Approximate values from a learned model for known or invented materials.

According to an ML model of a dielectric-dependent hybrid + spin-orbit coupling, the β-(In₀.₂₅Ga₀.₇₅)₂O₃/β-(Al₀.₇₅Ga₀.₂₅)₂O₃ heterojunction, coherently strained to (010)-oriented β-Ga₂O₃ (remark: this method failed a lab check) has a conduction band offset E_c(β-Al₁.₅Ga₀.₅O₃) − E_c(β-In₀.₅Ga₁.₅O₃) of 2.0 eV. According to ML-DFT (r2SCAN), Cs₆AlIn₃Ga₂F₁₈ (P1) has a high-frequency relative permittivity of 2.5. According to ML-DFT (r2SCAN), a (310)-oriented surface of Ba₃AgO (C2/m) has a work function φ of 2.3 eV. According to ML-hybrid DFT (HSE06), a (001)-oriented surface of MoOF₃ (P2₁2₁2₁) (from the bulk band edges) has an E_vac − E_VBM of 8.5 eV.